Approximate values: calculated results with some random noise added.

We report the approximate DFT-HSE06 E_bind for neutral defects (> 0 is attractive) for a defect pair of an antimony atom occupying a silicon lattice site and a boron atom occupying a silicon lattice site (Sb_Si–B_Si) in zincblende Si0.5Ge0.5 (alloy in an ordered configuration) (remark: B_Si(-1) can rearrange into a lower defect) as about 1.07 eV.
The approximate DFT-HSE06 prediction for the E_bind for neutral defects (> 0 is attractive) of a defect pair of a substitutional sulfur atom and a substitutional carbon atom (S_Si–C_Si) in Si-I is 0.80 eV.
The approximate DFT-HSE06 value of the E_bind for neutral defects (> 0 is attractive) for C on O's site next to S on O's site in α-quartz SiO2 (P3221) is 1.13 eV.
What does approximate DFT-HSE06 give for the E_bind for neutral defects (> 0 is attractive) of F on O's site next to La on Hf's site in monoclinic HfO2 (P21/c)? 5.51 eV.
For a defect pair of a tungsten vacancy defect and a nitrogen atom occupying a sulfur lattice site (Vac_W–N_S) in tungstenite (WS2) (P63/mmc), the E_bind for neutral defects (> 0 is attractive) expected from approximate DFT-HSE06 is about 0.32 eV.
According to approximate DFT-HSE06, the E_bind for neutral defects (> 0 is attractive) for a defect pair of a silicon atom occupying a gallium lattice site and a sulfur atom occupying an arsenic lattice site (Si_Ga–S_As) in zincblende GaAs (F-43m) equals 0.18 eV.
We consider Mg on Hf's site next to Nb on Hf's site in monoclinic HfO2 (P21/c), for which the approximate DFT-HSE06 E_bind for neutral defects (> 0 is attractive) is about 2.4 eV.
The approximate DFT-HSE06 prediction for the E_bind for neutral defects (> 0 is attractive) of a defect pair of a nitrogen atom occupying an oxygen lattice site and an arsenic atom occupying a germanium lattice site (N_O–As_Ge) in argutite (GeO2) is 2.3 eV.
